# Approximate values from a learned model

BaInIO6 (space group P312) / ML-DFT (r2SCAN) / vibrational free energy (298 K) 32 meV/atom
monoclinic RbNb(AsO4)2 (space group C2/m) / ML-r²SCAN with spin–orbit coupling / r2SCAN gap with the coupling 3.04 eV
film of BAs(110) on CaO(100) / ML-r²SCAN+rVV10 with HSE06 band edges / conduction offset (film less substrate) -3.28 eV
V3W2Al4 (space group P3121) / ML-DFT (r2SCAN) / interband ε2 (1 eV) 38.6
IrGa on GaN(10-10) / ML-r²SCAN with HSE06 band edges (remark: this method failed a lab check) / hole barrier 2.17 eV
α-Fe6Ga5 / ML-DFT (r2SCAN) / interband ε2 (0.75 eV) 46.8
triclinic CsWSe3 (space group P-1) / ML-r²SCAN+rVV10 shifted to the HSE06 gap / refractive index at long wavelengths 2.77
Dy4B6O15 (space group C2/c), at 300 K / ML-DFT (r2SCAN) / frequency below which heat is carried (50%) 59.3 cm-1
hexagonal ZrGaGe (space group P6_3/mmc) / ML-DFT (r2SCAN) / states at Fermi level 0.406 per eV per atom
monoclinic Gd4H14Cl4N2Mg (space group P2_1/c) / ML-r²SCAN with spin–orbit coupling / conduction spin splitting 0.0 meV
BaY14Cd6C4N2 (space group R3m) / ML-DFT (r2SCAN) / universal anisotropy index 0.219
tetragonal Ti5CrV4 (space group P4/mmm) / ML-DFT (r2SCAN) / log moment slope with log volume 2.06